Predictions of a model fitted to DFT for real and hypothetical materials (not simulated directly).

Formula	Symmetry	System	Method	Result
CoTh4N5	I4/m	(100) surface	ML-DFT (LDA)	vacuum work function 2.58 eV
ScCo5Al4	P4/mmm	(001) surface	ML-DFT-r2SCAN	vacuum work function 3.15 eV
Y3O3IF2	P-3m1	(0001) surface plane	ML-r2SCAN+rVV10	surface energy γ 0.11 J/m²
IrSeO3F	P-1	temp. 300 K	ML-r2SCAN+U	lattice thermal conductivity κ_l in the absence of isotopic disorder 6.7 W/mK